Output of a DFT surrogate (not calculations).

According to ML-r2SCAN with HSE06 band edges, K_Cd in ordered Cd0.2Zn0.8O (I-4m2) (at the defect's most favorable μ limit) (remark: further charges may be stable) has a formation energy with Fermi level in mid gap of 2.28 eV.
At the ML-DFT (r2SCAN) level, the yttrium platinum oxide Y2Pt2O5 (Imm2) shows an estimated band gap of 1.02 eV.